To the reader: each result here is what a machine-learned model estimates the named functional would give, not a calculation or measurement. Some random noise has been added.

The estimated HSE06 value of the association energy (energy released on pairing, with all species neutral) for substitutional Sb on the Zn site as a nearest neighbour of the Ta_i defect in ZnS is 2.7 eV.
The predicted neutral-pair binding energy (positive when the pair is more stable than its separate neutral parts) for the Sb_Se substitutional defect directly beside a single Sr atom replacing W in bulk 2H-WSe2, using estimated HSE06, is 0.3 eV.
With estimated r2SCAN, the relaxed separation work for RuAl(110) bonded to Re-ended rhenium diboride-type ReB2(0001) with S at a coverage of 1/3 ML in between (remark: not checked against measurements) is 1.4 J/m².
The table lists the estimated r2SCAN energy of segregation (dopant at the optimal interface site minus dopant in the semiconductor) for interstitial O placed at the Ti3Pt5-on-Si(110) interface (remark: an idealized interface) as about -0.15 eV.
Property: complex binding energy (sum of the two neutral formation energies minus that of the neutral pair); system: the nearest-neighbour configuration of substitutional Al on the Y site and interstitial H in Y2O3; estimated HSE06 value: 1.8 eV.
For the first-neighbour pair formed by an interstitial Fe atom and the Cr_i defect in Ge, we find the estimated HSE06 pair binding strength (energy by which the neutral pair lies below its separate neutral constituents) to be about 1.7 eV.
With exchange and correlation described by estimated r2SCAN, the segregation energy (minimum dopant energy over interface sites minus its energy within the semiconductor) for the LaGe/Si(110) heterointerface hosting the Na_i defect (remark: an idealized interface) is -1.33 eV.
The estimated r2SCAN number for the minimum segregation energy (interface minus semiconductor interior, at the most favourable site) of one N atom in an interstitial position in the interfacial region of Mo3Ge/Si(110) (remark: an idealized interface) is -2.0 eV.
Note that the estimated r2SCAN work of separation (relaxed, with the impurity staying on whichever surface gives the lower energy) for the Pt3Sn(111)/fluorite-type CaF2(111) interface after the addition of 9.0e14 S atoms per square centimetre (remark: not checked against measurements) is 0.2 J/m2.
Density functional theory with estimated r2SCAN+rVV10 puts the relaxed adhesion energy (work per area to split the interface, minimized over which surface keeps the impurity) for Os(0001) on W-ended tungsten carbide-type WC(0001) with 3.4 atoms/nm² of O trapped beneath the film (remark: this method has passed no lab check, and failed one on pairs that react) at 3.8 J/m².
Q: What is the estimated r2SCAN+rVV10 relaxed adhesion energy (work per area to split the interface, minimized over which surface keeps the impurity) for Ru(0001) on MgGa2O4(001) (spinel structure) with F impurities at 3.6e14 cm⁻² trapped beneath the film (remark: this method failed a lab check: a work of adhesion's change between two substrates)? A: 0.9 J/m².
Applied to the nearest-neighbour configuration of the Au_Si substitutional defect and one O atom in place of a host Si atom in SiGe (F-43m) (remark: all defects neutral), estimated HSE06 gives the pair binding energy as 1.62 eV.
The predicted neutral-pair binding energy for interstitial Nb captured by a vacancy in silicon, using estimated HSE06, is 2.9 eV.
Q: What is the estimated HSE06 binding energy of the added interstitial for a single Nb interstitial trapped by the vacancy-centred Be4V cluster in silicon (remark: all defects neutral)? A: about 2.31 eV.
[estimated HSE06] The complex binding energy (sum of the two neutral formation energies minus that of the neutral pair) for θ-Al2O3 containing W at an interstitial site and the Se_O substitutional defect as nearest neighbours is about -0.2 eV.
The estimated HSE06 number for the pair binding energy of rutile SnO2 with Se at a site normally held by O sitting right next to a single N interstitial (remark: all defects neutral) is 1.3 eV.
Within the estimated HSE06 approximation, the defect-pair binding energy for polar orthorhombic HfO2 containing Ti on the Hf sublattice and the Au interstitial as nearest neighbours (remark: all defects neutral) takes the value about 1.8 eV.
The predicted total binding energy (fully separated minus clustered, neutral charge states throughout) for a single C2SnV defect in Si (Fd-3m), using estimated HSE06, is 1.8 eV.
